| Crystal | Symmetry | Functional | εs |
|---|---|---|---|
| Ca(N3)2 | #70 | ML-DFT (r2SCAN) | 6.9 |
| ZnNi3O4 | #221 | ML-r2SCAN+U, with HSE06's ε∞ | 13.1 |
| AcY3Sc4O12 | P1 | ML-DFT (r2SCAN) | 24.4 |
| BeCd7Te8 | #216 | ML-HSEsol | 9.9 |
| SrPb(BO3)2 | #148 | ML-DFT (r2SCAN) | 10.5 |
| BaCdPF | #166 | ML-r2SCAN+U and HSE06 | 14.4 |
| Ba3B2Se6 | C2/c | ML-r2SCAN and r2SCAN+rVV10 | 10.0 |
| Ca2NiV2O8 | #15 | ML-r2SCAN+U, with HSE06's ε∞ | 12.7 |
| MnV3O8 | Pmn21 | ML-r2SCANh | 22.9 |
| Mg2GeS4 | #62 | ML-DFT (r2SCAN) | 9.2 |
| Mg3TaInMo3O16 | #129 | ML-r2SCANh | 12.1 |
| RbRa2BiO5 | #71 | ML-DFT (r2SCAN) | 19.3 |